# Neural-network predictions for materials that may not exist

[ML-r2SCAN with HSE06 band edges] ScCu on top of diamond(110) (remark: this method failed a lab check): electron Schottky barrier = 4.38 eV